Properties predicted by machine learning for materials that may not exist (not calculations).

AuFO [R-3], Sr_Au
functional: ML-HSE06
remark: further charges may be stable
transition level above valence band (+1/0): 0.65 eV

HfOS [P213], I on S's site
functional: ML-r2SCAN with HSE06 band edges
remark: further charges may be stable
transition level above valence band (+1/0): 3.81 eV